A fitted model's guesses for known or invented materials (not first-principles results)

With ML-r2SCAN, we obtain for CaPdSn2 [Cmcm] a figure of merit ρλ along the optimal transport axis of 16 ×10⁻¹⁶ Ω m².

Calculations on triclinic Au5In4Rh [P1] with ML-r2SCAN yield a figure of merit ρλ along the optimal transport axis of 13 ×10⁻¹⁶ Ω m².